compound; symmetry; theory; interband ε2 (3 eV)
Ba2PdIn; R3m; ML-r²SCAN+rVV10; 3.9
Pd2PtLa5; Pbam; ML-r²SCAN; 8
Mn5Sc6; Immm; ML-r²SCAN; 10
Ru6Ta5Rh; Cmmm; ML-r²SCAN; 30